Machine-learning estimates, not calculations

- silicon, nearest-neighbour configuration of the Co_Si substitutional defect and Ag at a site normally held by Si: surrogate HSE06 stabilization energy of the pair in Ag_Si(0) + Co_Si(+1) → Ag_Si–Co_Si(+1) 1.15 eV
- β-Si3N4, gallium in place of one silicon atom next to an yttrium atom occupying a silicon site: ML-predicted HSE06 binding energy with pair and constituents neutral 0.5 eV
- baddeleyite (ZrO2), W replacing a Zr atom beside substitutional Hf on the Zr sublattice: ML-predicted HSE06 binding energy (positive if they attract) (Hf_Zr(0) + W_Zr(+2) → Hf_Zr–W_Zr(+2)) 0.05 eV
- wurtzite GaN, Y occupying one Ga site in the first coordination shell of the Sc_Ga substitutional defect: estimated HSE06 fixed-charge binding energy for Sc_Ga(0) + Y_Ga(0) → Sc_Ga–Y_Ga(0) 0 eV
- monoclinic HfO2, niobium on the hafnium site next to a Cu_i interstitial: ML-HSE06 pair binding energy (Nb_Hf(0) + Cu_i(+1) → Nb_Hf–Cu_i(+1)) 0.32 eV
- InGaZnO4 (P2/m), Al on Zn's site next to interstitial Li, an ordered alloy: surrogate HSE06 binding energy in the neutral charge state -0.42 eV
- bixbyite In2O3, Fe atom at an interstitial site beside Ca at an In site: ML-predicted HSE06 binding energy evaluated at mid-gap 1.28 eV